ML estimates for possibly hypothetical materials.

With ML-r2SCAN + SOC, we obtain for Ba(AsF₆)F [P-1, triclinic] a conduction spin splitting coefficient α of 0.0000 eV Å.